These calculated values have been blurred a little, so none is exact

With approximate HSE06, we obtain for a V_N vacancy paired with interstitial H in bulk hexagonal BN a binding energy (positive if they attract) (Fermi level at mid-gap) of 2.73 eV. Calculations on a vacant O site beside an O vacancy in wurtzite ZnO with approximate HSE06 yield a +2/0 thermodynamic level (from VBM) of 1.38 eV. Calculations on a missing nitrogen atom in β-Si3N4 with approximate HSE06 yield a CBM-referenced depth of ε(+3/+1) of 5.18 eV. Calculations on a vacancy left by a missing O atom next to an empty O lattice site in ZrSiO4 (I41/amd) with approximate HSE06 yield a Fermi-level-dependent binding energy at the host's own trapped electron's level of -0.07 eV.